| Formula | Space group | Case | Theory | Direction-averaged surface stress (tensile positive) [N/m] |
|---|---|---|---|---|
| V2Fe3Al3 (001) | #71 | - | ML-r2SCAN | 1.78 |
| Mg8Zn35Ga16Ag5 | Pbam | (010) surface | ML-r2SCAN | 1.11 |
| TeS2 (100) | #12 | - | ML-r2SCAN+rVV10 | 0.01 |
| TmPtGa4 (100) | #63 | - | ML-r2SCAN | 2.00 |
| LiNdO2 (101) | #141 | - | ML-r2SCAN | 0.20 |
| Ba4Co7SnF26 (101) | #2 | - | ML-r2SCAN | 0.44 |
| Y3NiAl (201) | #62 | - | ML-r2SCAN | 0.87 |
| Sc2PtO6 (201) | #136 | - | ML-r2SCAN | 0.83 |